ML estimates for possibly hypothetical materials (not first-principles results):

When SrTiNbIr2 (I-4m2) is calculated with ML-r2SCAN, the imaginary part of the dielectric constant due to interband transitions at 1.25 eV is 18.0.
We ran ML-r2SCAN on InIrMg₂ (P6₃/mmc) and found that its imaginary part of the dielectric constant due to interband transitions at 1.25 eV is 13.6.
We ran ML-r2SCAN on BaCu₃Pd₆SnTe₁₂Y (P1) and found that its imaginary part of the dielectric constant due to interband transitions at 1.25 eV is 16.5.
We ran ML-r2SCAN on Cr₂LaMg₂Zn₂ (R3̄m) and found that its imaginary part of the dielectric constant due to interband transitions at 1.25 eV is 30.7.